Neural-network predictions for real and hypothetical materials:

Q: What does ML-r2SCAN+rVV10 give for glassy Si–Ca–O (28.8 at.% Si, 6.8 at.% Ca and 64.4 at.% O) (remark: a learned potential made the glass)?
A: The formation energy is -3.0 eV/atom.

Task: estimate the ML-r2SCAN+rVV10 result for glassy Si–Nb–Hf–O (17.6 at.% Si, 11.3 at.% Nb, 2.5 at.% Hf and 68.6 at.% O) (remark: a learned potential made the glass).
Answer: formation energy -3.0 eV/atom

Task: estimate the ML-r2SCAN+rVV10 result for glassy ZrWC (atomic ratio Zr:W:C = 26:22:52, 3.194 g/cc) (remark: a learned potential made the glass).
Answer: formation energy 0.2 eV/atom

Q: What does ML-r2SCAN+rVV10 give for glassy InN (atomic ratio In:N = 49:51, 2.332 g/cc) (remark: a learned potential made the glass)?
A: The formation energy is -0.2 eV/atom.